formula & symmetry & theory & remark & result \\
\hline
BaGaP2N5 & P212121, orthorhombic & ML-HSE & - & predicted VBM–CBM gap 4.66 eV \\
1L MoSSe (S side down)/HfN (100) & - & ML-r2SCAN+rVV10 with HSE06 band edges & this method failed a lab check & Schottky barrier to the conduction band 0.36 eV \\